Surrogate-model predictions (not calculations):

compound  space group  system  theory  migration barrier E$_m$ [eV]
boron fluoride oxide  R$\bar{3}$m, rhombohedral  vacancy-mediated boron self-diffusion, ion charge: 3, path: the easiest  ML-r2SCAN on a learned potential's paths  1.59
TiO2  P42/mnm  O migration by the interstitial mechanism, path: the easiest  ML-HSE06 on a learned potential's paths  0.74
Li2CdGeS4  Pmn21  Li migration by the vacancy mechanism, charge: 1, path: the easiest  ML-HSE06 on a learned potential's paths  0.65
cupric molybdate  P$\bar{1}$, triclinic  vacancy-mediated oxygen self-diffusion, ion charge: -2, path: the easiest  ML-r2SCAN on a learned potential's paths  0.71
barium cobaltate  P6$_3$/mmc, hexagonal  vacancy-mediated barium self-diffusion, ion charge: 2, path: the easiest  ML-r2SCAN+U on a learned potential's paths  2.74
SbZn2O2(PO4)  P65  Zn migration by the interstitial mechanism, charge: 2, path: the easiest  ML-r2SCAN on a learned potential's paths  0.56
ZrHfRu$_2$B  P4/mmm, tetragonal  ruthenium hopping between interstitial positions, path: the easiest  ML-r2SCAN on a learned potential's paths  0.79
MnGe$_4$  Im$\bar{3}$m, cubic  germanium hopping between interstitial positions, path: the easiest  ML-r2SCAN on a learned potential's paths  0.25
Sr$_2$Pr$_{10}$Ni$_3$O$_{20}$  I4/mmm, tetragonal  vacancy-mediated praseodymium self-diffusion, ion charge: 1, path: the easiest  ML-r2SCAN+U on a learned potential's paths  2.50
Ba$_3$SnGe$_2$O$_8$  P$\bar{3}$m1, trigonal  oxygen hopping between interstitial positions, ion charge: 2, path: the easiest  ML-HSE06 on a learned potential's paths  0.85
Cs$_2$MnSe$_2$  P2/m, monoclinic  selenium hopping between interstitial positions, path: the easiest  ML-r2SCAN on a learned potential's paths  0.51
Ni2ScTaO6  R3  Ta migration by the vacancy mechanism, charge: 2, path: the easiest  ML-r2SCAN on a learned potential's paths  3.41